Estimates, from a fitted model

ML-estimated atomic volume [Å³]
YbAg2P2: 18.69
EuCdAg5: 20.8
CsCaSeO4F: 17.87
calcium thiosilicate (Ca2SiS4): 24.0
lithium tetrafluoroaluminate (LiAlF4): 10.34
CCa3H4O14V2Zn2: 10.88
Gd9Al4: 27.4
Sr5Ga2Mn2IrClO13: 13.79
C2/c La2H10C2N2O7: 10.19
AgGe3H5SO2: 14.69
Nd2S2ZnO12: 12.94
Nb3P8O8: 14.68
Lu4Si2S3O7: 14.08
Na4Ti2Li2O5F8: 11.62
ScPdP: 15.69
Li8V5Pb3O19: 12.49
La2Ir3Ag2O10: 13.02
LiSiPd: 14.20
orthorhombic MnAlF5·2H2O (Imma): 9.87
TaICl6: 28.7
HP0.92Mo0.08N2: 10.46
K2Mo9Se11: 22.6
Na2SrPH7O8: 10.19
GaCu2Si2: 14.89
orthorhombic GdMn2Zn (Pmma): 18.37
Pnma GeAuF: 17.83
Ti0.9H0.1N0.98: 9.41
hexagonal Ba5As2.85Sb0.15IO12 (P63/m): 18.38
monoclinic AuC9O2N6 (P21/c): 15.90
Sr2Mg3Sn2Sb2As4: 26.8
MnMoH8Ge2Br2O4: 13.97
LiY0.3Lu0.7F4: 11.70